Output of a DFT surrogate for real and hypothetical materials (not simulated directly)

Q: What does ML-r²SCAN give for Sc4ZnC2Bi [P-6m2]?
A: The elastic shear modulus is 50 GPa.